Neural-network predictions for known or invented materials

1. MoSeS (space group P-6m2), substitutional Ho impurity at the Mo site (HoMo): ML-r²SCAN+rVV10 with HSE06 band edges (remark: further charges may be stable; 4f levels left out) transition level above valence band (0/-1) 0.11 eV
2. bilayer AuS: ML-r²SCAN+rVV10 (remark: this method failed a lab check) work of separation 0.377 J/m²